Values estimated by a neural network for possibly hypothetical materials (not simulated directly):

ML-r2SCANh gives SiSeO4 [Pnna, #52] an electronic permittivity of 2.93.
ML-r2SCAN meta-GGA gives NaAgTe [P4/nmm] an electronic permittivity by r2SCAN of 7.23.
ML-HSE06 hybrid DFT gives CaBF10As [P-62m, #189] an electronic permittivity of 1.86.
ML-r2SCAN and HSE06 gives SrBiO4 [P-1] an electronic permittivity of 3.79.
ML-r2SCAN meta-GGA predicts that SrCa7CeTa14O45 [P-1] has an electronic permittivity by r2SCAN of 4.29.
ML-HSE06 hybrid DFT predicts that PbZn16Sn7O32 [C2/m] has an electronic permittivity of 3.91.
ML-r2SCAN meta-GGA predicts that yttrium pentaborate [P2_1/c, #14] has an electronic permittivity of 2.83.
ML-r2SCAN and r2SCAN+rVV10 gives BaSb2Te4 [Pnma, #62] an electronic permittivity of 17.4.
ML-r2SCAN meta-GGA predicts that CaSrNF [R3m, #160] has an electronic permittivity of 4.14.
ML-r2SCAN meta-GGA predicts that Zr2CuN3 [R-3m, #166] has an electronic permittivity by r2SCAN of 9.8.
ML-HSE06 hybrid DFT gives Na2Ca2(CO3)3 [Amm2] an electronic permittivity of 2.44.
ML-HSE06, on the structure from r2SCAN+U predicts that Rb3GdRa2Te6 [P4/mmm, #123] has an electronic permittivity of 5.29.
ML-r2SCANh predicts that bismuth niobate [Pnna, #52] has an electronic permittivity of 5.22.
ML-HSE06 hybrid DFT gives HfSrBaSe4 [P2_1/m, #11] an electronic permittivity of 4.97.
ML-HSE06 hybrid DFT predicts that W2Ca3O9 [P2_1/m, #11] has an electronic permittivity of 4.09.
ML-HSE06 hybrid DFT predicts that RhMnBaO6 [P312, #149] has an electronic permittivity of 7.30.
ML-HSE06 hybrid DFT predicts that NiPtCl6 [P-1, #2] has an electronic permittivity of 4.13.
ML-r2SCAN and r2SCAN+rVV10 gives CdV14BeS18 [Pm, #6] an electronic permittivity of 13.9.
ML-HSE06 hybrid DFT predicts that HfCaNa2Se4 [P2/m, #10] has an electronic permittivity of 5.70.
ML-r2SCAN meta-GGA gives In4AlY3N8 [P1, #1] an electronic permittivity of 6.56.
ML-r2SCAN meta-GGA gives GeSi4Se6 [F-43m] an electronic permittivity by r2SCAN of 6.80.
ML-r2SCAN meta-GGA predicts that perovskite dysprosium orthogallate has an electronic permittivity by r2SCAN of 4.20.
ML-r2SCAN meta-GGA predicts that cesium hexachlorocerate(IV) [Fm-3m, #225] has an electronic permittivity by r2SCAN of 2.95.
ML-r2SCAN meta-GGA predicts that SnBeAg2S4 [I-4, #82] has an electronic permittivity of 6.66.